Neural-network predictions for possibly hypothetical materials

ML-HSE06+SOC gives Al0.9375Ga0.0625P/Zn0.0625Cd0.9375S0.9375Se0.0625 on Hg0.375Mg0.625S(001) (remark: this method failed a lab check) an electron barrier from the first layer into the second of -0.4 eV. ML-r2SCAN with HSE06 band edges gives LaPb3 on BeTe(001) (remark: this method failed a lab check) an electron barrier of 1.5 eV.